Machine-learning estimates, not calculations

[surrogate r²SCAN+rVV10] hexagonal Co(0001) deposited on SiO2(110) [I-42d] (remark: this method failed a lab check: work of separation): ideal work of separation = 1.77 J/m^2
[surrogate r²SCAN+rVV10] film of Cu(001) on Y-terminated YB2(0001) (remark: this method has passed no lab check, and failed one on pairs that react): ideal work of separation = 2.81 J/m^2
[surrogate r²SCAN+rVV10] Fd-3m LaPt2(111) on Fd-3m ZnAl2O4(111) (remark: this method failed a lab check: work of separation): ideal work of separation = 3.87 J/m^2
[surrogate r²SCAN+rVV10] BaWO4(001) deposited on Cu2HgGeS4(001): ideal work of separation = 0.57 J/m^2
[surrogate r²SCAN+rVV10] Pm-3m NdCd(100) on Cmcm La3TaO7(001) (remark: this method failed a lab check: work of separation): ideal work of separation = 1.66 J/m^2
[surrogate r²SCAN+rVV10] I-42d CaGeN2(001) on P42/nmc ZrO2(100): ideal work of separation = 2.09 J/m^2
[surrogate r²SCAN+rVV10] InBi(001) deposited on V3Si(100): ideal work of separation = 1.99 J/m^2
[surrogate r²SCAN+rVV10] Ta3S2(010) deposited on LaMg2(110): ideal work of separation = 1.58 J/m^2